{"compound": "terbium oxyselenide", "space_group": "P-3m1, trigonal", "system": "(0001) surface, from the bulk band edges", "method": "ML-r2SCAN meta-GGA", "remark": "4f levels left out", "ionisation energy [eV]": 4.7}